At the ML-DFT (r2SCAN) level, the (0001) trigonal CoLa6Ge2S14 surface [P3] (from the bulk band edges) shows a VBM depth below vacuum of 5.2 eV.
According to ML-hybrid DFT (HSE06), the (10-12) trigonal In2Ca3S4 surface [P-3m1] (from the bulk band edges) has a VBM depth below vacuum of 4.0 eV.
At the ML-r²SCAN+U level, the (10-1) monoclinic Sr2KIO6 surface [P21/c] (from the bulk band edges) shows a VBM depth below vacuum of 5.8 eV.
According to ML-DFT (r2SCAN), the (0001) rhombohedral TeS2 surface [R-3m] (from the bulk band edges) has a VBM depth below vacuum of 6.1 eV.